Learned estimates of DFT results

ML-r²SCAN predicts that RbNa2BiF6 in R3 has an effective mass of holes of 17 m_e.
ML-r²SCAN predicts that HgTeV2O8 in P4_2/m, no. 84 has an effective mass of holes of 2.5 m_e.
ML-r²SCAN gives GdSbSiO6 in P312, no. 149 an effective mass of holes of 4 m_e.
ML-r2SCAN+rVV10 gives C5H3AgN6 in P2_1/c, no. 14 an effective mass of holes of 6 m_e.
ML-r²SCAN gives Tl3F4 in R-3m, no. 166 an effective mass of holes of 2.7 m_e.
ML-r2SCAN+rVV10, without spin-orbit coupling, averaged at 300 K, over all directions gives HgTe4 in P3_121, no. 152 an average hole effective mass of 0.4 m_e.
ML-r²SCAN predicts that Pb2SmAl3O8 in Pn-3m has an effective mass of holes of 3.1 m_e.
ML-r2SCAN, averaged at 300 K, over all directions gives C12H26Br2N2O2 in P-1, no. 2 an average hole effective mass of 9 m_e.
ML-r²SCAN gives NaSc(SO4)2 in C2/m, no. 12 an effective mass of holes of 4 m_e.
ML-HSE predicts that Sr10MnO9 in P-3m1, no. 164 has an effective mass of holes of 4 m_e.
ML-HSE06 with spin-orbit coupling where it matters, averaged at 300 K, over all directions gives BaAsS2 in C2 an average effective mass of holes with the HSE06 hybrid functional of 1.1 m_e.
ML-r2SCAN+rVV10 predicts that Na3Ba3AlSb4 in P6_3mc, no. 186 has an effective mass of holes of 0.5 m_e.
ML-r2SCAN+rVV10 predicts that C15H14BrNO3 in P-1, no. 2 has an effective mass of holes of 9 m_e.
ML-r²SCAN predicts that Ba3SrIn6Si6O25 in Pmmn, no. 59 has an effective mass of holes of 7 m_e.
ML-r2SCAN+rVV10 gives SrPr2O4 in Fd-3m, no. 227 an effective mass of holes of 2.8 m_e.
ML-r2SCAN+U predicts that Mg4Mn4ZnCu3O16 in Pm, no. 6 has an effective mass of holes of 4 m_e.
ML-r2SCAN+rVV10 gives caesium calcium hydride in Pm-3m, no. 221 an effective mass of holes of 1.1 m_e.
ML-r2SCAN+rVV10 gives C6H8RaN6O8 in P-1, no. 2 an effective mass of holes of 16 m_e.
ML-r2SCAN+rVV10 gives Al4BiAs3 in P-43m, no. 215 an effective mass of holes of 0.4 m_e.
ML-r²SCAN gives Fr2GeF6 in P6_3mc, no. 186 an effective mass of holes of 24 m_e.
ML-r²SCAN predicts that BaLaInTiO6 in R3, no. 146 has an effective mass of holes of 2.3 m_e.
ML-r²SCAN gives RbCaVTe2O8 in Pmm2 an effective mass of holes of 2.3 m_e.
ML-r2SCAN+rVV10 gives LaCeN2I in P2_1/m, no. 11 an effective mass of holes of 2.3 m_e.
ML-r2SCAN+U predicts that CsCu3Si2H2O10 in I-42m, no. 121 has an effective mass of holes of 8 m_e.
ML-r2SCAN+rVV10 predicts that Na2CdGe2Se6 in Cc has an effective mass of holes of 1.5 m_e.
ML-r2SCAN+rVV10 gives CsRbCeUTe4 in P-1, no. 2 an effective mass of holes of 11 m_e.
ML-r2SCAN+rVV10 predicts that CsNaHfSe3 in C2/c, no. 15 has an effective mass of holes of 1.0 m_e.
ML-r2SCAN+rVV10 predicts that InLiI4 in Cmc21 has an effective mass of holes of 1.6 m_e.
ML-r2SCAN+rVV10 predicts that K2CaMg2Se4 in C2/m, no. 12 has an effective mass of holes of 1.2 m_e.
ML-r²SCAN predicts that Zn3Cd8Ga14P8S7O13 in P1, no. 1 has an effective mass of holes of 1.4 m_e.
ML-r2SCAN+U gives CsSr2Ni2F9 in P-6, no. 174 an effective mass of holes of 27 m_e.
ML-r²SCAN predicts that RbBaRhF6 in F-43m, no. 216 has an effective mass of holes of 26 m_e.